Rough figures, taken from calculations and perturbed at random

monoclinic ZrO2 [P21/c], Mg on Zr's site next to N on O's site; approximate HSE06 hybrid DFT; binding energy (positive if bound) for Mg_Zr′′ + N_O′ ⇌ (Mg_Zr–N_O)′′′: -0.57 eV